# Approximate values from a learned model for real and hypothetical materials (not first-principles results)

According to ML-r²SCAN, monoclinic SrTaS3 (space group Cm, No. 8) has a Drude plasma frequency of 1.92 eV.

At the ML-HSE level, monoclinic Sn3Se4 (space group C2/m, No. 12) shows an estimated electronic band gap of 0.00 eV.

At the ML-r²SCAN+U and HSE06 level, monoclinic Mg(VO)2(RuO4)2 (space group Cc, No. 9) shows an ε_inf of 7.09.

According to ML-r²SCAN, monoclinic Zn2BaMg4Be2N6 (010) (space group Cm, No. 8) has a surface energy per unit area of 1.31 J/m².

At the ML-r²SCAN level, monoclinic Ba2ZrF8 (110) (space group Pc, No. 7) shows a VBM depth below vacuum of 8.04 eV.

According to ML-GGA-PBEsol, HfNi3Ge2 (space group C2/m) has a K_0 of 183 GPa.

According to ML-r²SCAN+rVV10, triclinic Se16H14Cl3Hf3O (space group P-1, No. 2) has an estimated electronic band gap of 0.50 eV.

According to ML-r²SCAN+U, monoclinic RhV2O5 (space group C2/c, No. 15) has a heat of formation of -2.01 eV/atom.

According to ML-r²SCAN+rVV10 with HSE06 band edges, As replacing Se in cubic calcium selenide (space group Fm-3m, No. 225) (remark: further charges may be stable) has a (0/-1) charge transition level above the VBM of 1.07 eV.

At the ML-DD-RSH-CAM level, Li on Cd's site in CdAlAsSe (space group R3m) (remark: further charges may be stable) shows a (0/-1) charge transition level above the VBM of 0.43 eV.

According to ML-r²SCAN, the (110) surface of Sn2V2O7(O2) (space group C2/c) (from the bulk band edges) has a VBM depth below vacuum of 9.41 eV.

According to ML-HSE, Al replacing Be in orthorhombic Na2BeSiS4 (space group Pmn21, No. 31) (remark: further charges may be stable) has a (+1/0) charge transition level above the VBM of 3.37 eV.